ML estimates for known or invented materials (not simulated directly)

[ML-r2SCAN] Cs3 N6 Na1 Tc2 (space group #8): clamped-ion permittivity ε_∞ computed with the r2SCAN functional = 4.65
[ML-r2SCAN with HSE06 band edges] O5 Ti1 Y2 (space group #14), europium-on-yttrium substitution (remark: further charges may be stable): (+/0) thermodynamic transition level above the valence band edge = 1.08 eV
[ML-r2SCAN+rVV10] single-layer PtTe2 in contact with TiTe2: unrelaxed interfacial cleavage energy = 0.28 J m⁻²
[ML-r2SCAN+D4] Al7 P16 Zn1 (space group #156), (11-20) face: surface energy σ = 0.83 J m⁻²
[ML-r2SCAN] Ba3 Si2 Sr1 (space group #72), 300 K: κ_L (isotopically pure) = 1.01 W/m·K
[ML-r2SCAN+rVV10] Mg(0001)/rutile-structured TiO2(101) interface (remark: this method failed a lab check): work of separation = 1.50 J m⁻²
[ML-r2SCAN] Cu host with H solute at T = 800 K: grain boundary segregation free energy = -0.20 eV
[ML-r2SCAN with HSE06 band edges] As4 Ca3 In2 (space group #15), indium vacancy, growth conditions most conducive to defect formation (remark: further charges may be stable): defect formation energy at mid-gap = 1.12 eV
[ML-r2SCAN] Ac2 H6 Ho1 (space group #225): intrinsic resistivity at 300 K = 25.2 uOhm cm
[ML-r2SCAN+U on a learned potential's paths] C1 Cr2 O4 (space group #62), chromium vacancy (V_{Cr}) diffusion, ion charge: 2, path: the easiest: barrier height for migration = 2.34 eV
[ML-r2SCAN] amorphous SiO2/HfO2 with an oxide layer of Po (remark: a learned potential made the glass; this method failed a lab check; the HfO2 is largely crystalline): threshold voltage shift = -0.844 V
[ML-r2SCAN] BeScSiP3 (space group Cc), neutral Si vacancy, Si-rich: E_f = 2.27 eV
[ML-r2SCAN+rVV10] Te–In–Sn–Zn–O glass (12 at.% Te, 10.1 at.% In, 7.9 at.% Sn, 7.5 at.% Zn and 62.5 at.% O) (remark: a learned potential made the glass): ρ = 6.11 g/cc
[ML-r2SCAN with HSE06 band edges] O13 S2 Te4 (space group #6), carbon-on-oxygen substitution, growth conditions most conducive to defect formation (remark: further charges may be stable): defect formation energy at mid-gap = 4.61 eV
[ML-r2SCAN+rVV10 with HSE06 band edges] Ag(001)/YAlO3(010) interface: n-SBH = 4.17 eV
[ML-r2SCAN+rVV10] C12H8Br2CoN4 (space group #2): bulk modulus B = 16.3 GPa
[ML-r2SCAN] In5 Li1 S8 (space group #216): optical permittivity ε_opt = 6.36
[ML-r2SCAN] Co6 Ir1 Pt5 (space group #123): ω_p = 5.73 eV
[ML-HSE06, on the structure from r2SCAN+U] Ga1 O6 Tb3 (space group #36): HSE06 electronic dielectric constant = 3.72
[ML-r2SCAN] Mo1 O7 Sr2 Zn2 (space group #8): modulus of rigidity (G) = 37.3 GPa
[ML-r2SCAN+U] YbMn(CO3)2 (space group R-3): formation energy from the elements = -2.19 eV atom⁻¹
[ML-HSE06] zinc silicate phase II, fluorine-on-oxygen substitution (remark: further charges may be stable): (0/-) thermodynamic transition level above the valence band edge = 4.72 eV
[ML-r2SCAN+rVV10] Cd1 In2 Po4 (space group #82): formation energy from the elements = -0.29 eV atom⁻¹
[ML-HSE06] La–Si–O–N glass (26.7 at.% La, 14.4 at.% Si, 39.5 at.% O and 19.5 at.% N) (remark: a learned potential made the glass): predicted bandgap with tail states = 3.80 eV